Crystal, Symmetry, Functional, Im ε_inter at ħω = 3 eV
Zn12In3Hg, P4/mmm, ML-DFT-r2SCAN, 6.94
ZrTiMn11, Imm2, ML-DFT-r2SCAN, 17.1
CaPd2Zn5, Immm, ML-DFT-r2SCAN, 4.66
MgRu2Ir3, P-6m2, ML-DFT-r2SCAN, 22.5
La4MgAl3GaAg10, P6_3/mmc, ML-DFT-r2SCAN, 8.1
MgAl3Ru3, P6_3/m, ML-DFT-r2SCAN, 12.0
Al3In2Fe10Co9Ni6, I4/mmm, ML-DFT-r2SCAN, 14.2
InMoCo, Imma, ML-DFT-r2SCAN, 21.7
Cu8VBi2, C2/m, ML-DFT-r2SCAN, 14.6
Y5Cu3Sn2Pt15, P-1, ML-DFT-r2SCAN, 13.5
MoCoCu2, Pmm2, ML-DFT-r2SCAN, 19.7
Fe5ZnSi4, P4/mmm, ML-DFT-r2SCAN, 13.2
Cu3SnGe, Pmmn, ML-DFT-r2SCAN, 10.8
ThZr2O2, I4/mmm, ML-DFT-r2SCAN, 10.5
Zr8In2Cu6Sb15, P-3m1, ML-DFT-r2SCAN, 16.2
RhPd2Be3, P4/mmm, ML-DFT-r2SCAN, 10.8
Sc2RuAs, Fm-3m, ML-DFT-r2SCAN, 14.9
Hf2Pd2Au2InAl, P-4m2, ML-DFT-r2SCAN, 10.6
Y12Co5In, Immm, ML-DFT-r2SCAN, 12.2
Rh5NiGa4, P4/mmm, ML-DFT-r2SCAN, 14.0
Lu5Mn15Ge6B4, I4mm, ML-DFT-r2SCAN, 13.5
Ca3AuIn2, P4/mmm, ML-DFT-r2SCAN, 7.36
HfZrTiNb, P4mm, ML-DFT-r2SCAN, 15.9
TiIr2, Fd-3m, ML-DFT-r2SCAN, 24.1